Estimates, from a fitted model

# ML-estimated formation enthalpy [eV/atom]; ML-estimated Vickers hardness H_V [GPa]; ML-estimated Debye temperature θ_D [kelvin]; ML-estimated tensile modulus [gigapascals]; ML-estimated linear thermal expansion coefficient [10⁻⁶/K]
CeBr₄ | -1.88 0.73 140 22.2 23.9
MnH₂SeO₅ | -1.24 2.7 333 53 18.1
P63/mmc LiZn0.99Mn0.01O2.06 | -1.74 3.8 496 110 14.2
Zr4In | -0.26 3.7 285 117 8.7
Hg₃AsCl₃ | -0.56 0.51 123 20.4 32.4
TaTlAg₂S₅ | -0.53 1.4 146 27.2 16.7
Nb₂ZnAl₂O₉ | -2.96 11 547 193 6.4
Ba₂SrHfSi₂O₉ | -3.50 6.6 412 132 9.5
Ba₀.₉₉₇Se₀.₉₆S₀.₀₄ | -2.33 1.4 207 58 14.2
AgYH₄ | -0.34 2.8 365 82 16.2
Ba₂In | -0.39 1.0 128 21.3 22.0
Hg5Pt6 | -0.08 2.1 198 121 12.0
Sc₅Bi₃ | -0.76 2.9 242 95 14.2
AsO₃ | -1.16 5.9 422 105 9.9
Gd0.8Sm0.2CoO2.968 | -2.62 12 486 240 9.2
Ca2ZnN3 | -0.71 6.4 482 140 13.9
CuAl₄ | -0.13 4.4 458 121 17.6
Dy₂Be₁₇ | -0.20 11 816 256 9.3
ErSBr | -2.29 1.8 187 41.1 15.8
Sc₇ZnP₄ | -1.25 9 453 154 11.5
La₄Te₂SeN₂ | -1.92 3.7 208 73 10.4
HfAl0.5Zn2.5 | -0.35 4.5 322 157 14.0
Gd₂Ga | -0.54 2.3 215 74 13.3
CaN | -0.83 4.7 457 96 16.3
Ge₀.₉₇Sn₀.₀₃O₂ | -1.94 12 524 167 6.3
Ga₃S₄ | -1.04 4.2 300 61 9.7
RbCaCO3Cl | -2.41 1.8 332 53 19.9
SiBMo | -0.45 17 724 433 7.3
YSi₁₃ | -0.07 9 527 129 6.3
LaAl₄Rh | -0.70 6.5 396 150 12.2
CaSnSe3 | -1.11 1.7 212 48.1 14.8
ZrBi2 | -0.46 2.1 211 98 12.9